Surrogate-model predictions

formula, method, remark, work of separation [J/m²]
Pm-3n Nb3Au(100) on Cmcm ZrSi2(010), estimated r2SCAN+rVV10, -, 4.81
fcc Pd (100) on a monoclinic Ni3Sn4 (20-1) substrate, estimated r2SCAN+rVV10, -, 3.28
marcasite-type NiSb2 (101) on a monoclinic CuNbO3 (110) substrate, estimated r2SCAN+rVV10, this method failed a lab check: work of separation, 0.71
Pm-3m Ba3SnO(100) on Pm-3n Nb3Te(110), estimated r2SCAN+rVV10, -, 2.14
hexagonal MnBi (10-10) on a cubic LaPd3 (111) substrate, estimated r2SCAN+rVV10, -, 1.64
C15 NdPt2 (110) on a tetragonal Nb4O5 (100) substrate, estimated r2SCAN+rVV10, -, 3.42
hexagonal Pt2B (0001) on an orthorhombic IrSi (101) substrate, estimated r2SCAN+rVV10, -, 3.15
I4/mmm TiAl3(001) on Fm-3m MgS(100), estimated r2SCAN+rVV10, this method failed a lab check: work of separation, 1.49
Pm-3m LaSn3(100) on Fm-3m La(100), estimated r2SCAN+rVV10, -, 2.33
cubic ZrC (100) on a tetragonal PtS (110) substrate, estimated r2SCAN+rVV10, this method failed a lab check: work of separation, 1.74
anti-Ruddlesden-Popper Ca4P2O (110) on a hexagonal AlN (10-10) substrate, estimated r2SCAN+rVV10, -, 1.05
Fd-3m ScNi2(100) on I41/a SrMoO4(001), estimated r2SCAN+rVV10, this method failed a lab check: work of separation, 1.46
bcc V (100) on a hexagonal TaSi2 (10-11) substrate, estimated r2SCAN+rVV10, -, 4.7
hexagonal V2AlC (0001) on a monoclinic Lu2WO6 (001) substrate, estimated r2SCAN+rVV10, this method failed a lab check: work of separation, 3.15
Pb (111)/VC (110), estimated r2SCAN+rVV10, "this method has passed no lab check, and failed one on pairs that react", 1.96
tetragonal TaMoN (001) on a L12 HfIr3 (100) substrate, estimated r2SCAN+rVV10, -, 3.35
β-Mn-type Mo3Al2C (100) on an orthorhombic BaBr2 (100) substrate, estimated r2SCAN+rVV10, this method failed a lab check: work of separation, 0.84
P6/mmm YSi2(10-10) on Fm-3m NiO(100), estimated r2SCAN+rVV10, this method failed a lab check: work of separation, 1.14
Pd(001) on Li2SiO3(100) (lithium metasilicate structure), estimated r2SCAN+rVV10, this method failed a lab check: a work of adhesion's change between two substrates, 0.67
bcc W (110) on a tetragonal Ta2Ni (211) substrate, estimated r2SCAN+rVV10, -, 5.43
Im-3m Nb(110) on I-42d ZnSnP2(110), estimated r2SCAN+rVV10, this method failed a lab check: work of separation, 2.85
cubic RuAl (110) on a tetragonal CoPt (101) substrate, estimated r2SCAN+rVV10, -, 3.84
cubic YMg (100) on a rhombohedral Sb2Te3 (0001) substrate, estimated r2SCAN+rVV10, this method failed a lab check: work of separation, 2.62
rhombohedral Ge4As2Te7 (0001) on a tetragonal Ba4Sb2O (001) substrate, estimated r2SCAN+rVV10, -, 0.53